Properties predicted by machine learning for known or invented materials (not simulated directly).

| crystal | symmetry | case | method | remark | result |
|---|---|---|---|---|---|
| SrSc2GeSi4 | Cmcm | (001) surface | an ML model of the study of adsorption in HSE06 (starting from r2SCAN+rVV10's structures) | - | ΔE_O* (HSE06) -1.1 eV |
| K2TbWO4(PO4) | No. 73 | - | ML-r²SCAN | - | hole effective mass 12 m_0 |
| amorphous SiO2/HfO2 with a mixed-oxide dipole layer (75% Na, 25% Eu) | - | - | ML-r²SCAN | a learned potential made the glass; this method failed a lab check; the HfO2 is largely crystalline | shift in threshold voltage -1.35 V |
| intermetallic Au14FeGa | No. 65 | (201) surface plane | ML-r²SCAN | - | surface formation energy 0.9 J m⁻² |
| HfTa14Ti2Si2Ni3 | No. 8 | - | ML-r²SCAN | - | formation energy -0.3 eV/atom |
| amorphous Se86Ge14 | - | - | ML-r2SCAN+D3 | a learned potential made the glass | estimated bandgap without tail states 1.7 eV |
| CaTiBePb4O8 | No. 61 | - | ML-HSE06 | - | estimated bandgap energy 3.2 eV |
| RbLiPaSi2S8 | No. 2 | - | ML-HSE06 | - | estimated bandgap energy 2.6 eV |
| trigonal Ta2C(10-10) on an orthorhombic RuGa2(111) substrate | - | - | ML-r2SCAN+rVV10 with HSE06 band edges | this method failed a lab check | n-type Schottky barrier 0.8 eV |
| amorphous Si33Hf30Se37 | - | - | ML-r2SCAN+rVV10 | a learned potential made the glass | formation energy relative to the pure elements -0.8 eV/atom |
| K7Ge9 (potassium germanide) | No. 216 | (110) surface plane | ML-r2SCAN+rVV10 | - | surface formation energy 0.4 J m⁻² |
| intermetallic Ru4Ir5 | No. 139 | (301) surface plane | ML-r²SCAN | - | H adsorption energy (r2SCAN) -0.6 eV |
| MgNiPt2O6 (magnesium nickel platinum oxide) | No. 39 | - | ML-r2SCAN+U | - | bulk modulus B 186 GPa |
| Li4MnHfO6 | C2 | - | ML-r2SCAN+U | - | shear elastic modulus 72 GPa |
| intermetallic YbPt3 | No. 221 | - | ML-PBEsol | - | intrinsic resistivity at 300 K 16 uOhm cm |
| ZnCaZrO4 | Imma | - | ML-r2SCAN+U and HSE06 | - | electronic dielectric constant 3.7 |
| intermetallic IrZn3 | No. 221 | (211) surface plane | ML-r²SCAN | - | workfunction 4.5 eV |
| NbIr on Si(110) | - | - | ML-r²SCAN | - | interface energy per unit area 0.1 J m⁻² |
| CaGd2O4 (calcium gadolinium oxide) | No. 62 | - | ML-r²SCAN | - | hole effective mass 4 m_0 |
| amorphous MgO-Ga2O3-Y2O3 (molar ratio 86.4:11.9:1.7) | - | - | ML-r2SCAN+rVV10 | a learned potential made the glass | formation energy relative to the pure elements -2.7 eV/atom |
| Ag2SiPdO4 | No. 10 | - | ML-r2SCAN+U and PBEsol+U | - | total (electronic + ionic) dielectric constant 12 |
| Nd2Al7GaMo3O24 | No. 1 | (-112) surface plane | ML-r²SCAN | 4f levels left out | valence band maximum below the vacuum level 7.0 eV |
| Ba2Cu2HfGe3O12 | I41/acd | - | ML-r²SCAN | - | shear elastic modulus 57 GPa |
| amorphous Mg39Si32Sr29 oxide | - | - | ML-r2SCAN+rVV10 | a learned potential made the glass | formation energy relative to the pure elements -3.1 eV/atom |